Machine-learning estimates

When Al on Ge's site in Cu2CdGeSe2S2 (C2) is calculated with ML-r2SCAN with HSE06 band edges (remark: further charges may be stable), the (0/1−) CTL above the VBM is 0.04 eV.
We ran ML-r2SCAN+rVV10 with HSE06 band edges on the orthorhombic GdAlO3(001)/cubic SrTiO3(110) heterojunction (remark: 4f levels left out) and found that its VBO (GdAlO3 − SrTiO3) is -0.06 eV.
When trigonal Mn2Bi2Sb4Te4Se3S4 (P-3m1, #164) is calculated with ML-r2SCAN+rVV10, the elastic shear modulus is 22.1 GPa.
When monoclinic Zn3Dy2Yb2Ba4Ge3 (Cm, #8) is calculated with ML-r2SCAN, the formation enthalpy is -0.49 eV per atom.
When Cmce BaSiN2(010) on P-4m2 AlGaAs2(001) [zincblende (100)] is calculated with ML-r2SCAN+rVV10 with HSE06 band edges, the VBO (BaSiN2 − AlGaAs2) is -0.20 eV.
We ran ML-HSE06 + spin-orbit coupling on the Ge–In0.0625Al0.4375Ga0.5As0.5P0.5 heterointerface (substrate: GaAs(110)) (remark: this method failed a lab check) and found that its CBO (In0.0625Al0.4375Ga0.5As0.5P0.5 − Ge) is 0.23 eV.
We ran ML-r2SCAN+rVV10 on amorphous InGeSiSb (atomic ratio In:Ge:Si:Sb = 16:27:44:13) (remark: a learned potential made the glass) and found that its energy of formation from the elements is 0.13 eV per atom.
When the YCu5/AlN(000-1) contact is calculated with ML-r2SCAN with HSE06 band edges (remark: this method failed a lab check), the E_c − E_F at the interface is 2.39 eV.
We ran ML-r2SCAN on a (0001)-oriented rhombohedral PrNa3S3 surface (R-3, #148) (remark: 4f levels left out) and found that its ionization energy is 4.10 eV.
When trigonal RuTlCsO3 (P-3m1, #164) is calculated with ML-r2SCAN, the predicted electronic band gap is 1.19 eV.
When the PdSn4/Ge(001) contact is calculated with ML-r2SCAN with HSE06 band edges (remark: this method failed a lab check), the E_c − E_F at the interface is 0.64 eV.
When cubic InBSi2As2 (P23, #195) is calculated with ML-r2SCAN, the elastic shear modulus is 56 GPa.